Estimated by a model fitted to DFT

- V(110) on YGe(111): ML-predicted r2SCAN+rVV10 work of interfacial separation 3 J/m2
- LuMg(111) on Ta2C(0001): ML-predicted r2SCAN+rVV10 work of interfacial separation 3.2 J/m2
- Nb4AlC3(0001) on BaMoO3(111): ML-predicted r2SCAN+rVV10 work of interfacial separation 3 J/m2
- I4/mmm Pt2Si(101) on Fm-3m ZrC(100): ML-predicted r2SCAN+rVV10 work of interfacial separation 2.7 J/m2
- P63/mcm Zr5Al3C(10-10) on Fm-3m NaCl(100): ML-predicted r2SCAN+rVV10 (remark: this method failed a lab check: work of separation) work of interfacial separation 0.4 J/m2
- Mo2C(101) on rhombohedral InSe(0001): ML-predicted r2SCAN+rVV10 (remark: this method failed a lab check: work of separation) work of interfacial separation 1.5 J/m2
- TbAs(100) on BaHI(001): ML-predicted r2SCAN+rVV10 (remark: this method failed a lab check: work of separation) work of interfacial separation 0.3 J/m2
- P-3m1 Sm2O2S(0001) on I-42d MgGeP2(100): ML-predicted r2SCAN+rVV10 work of interfacial separation 0.7 J/m2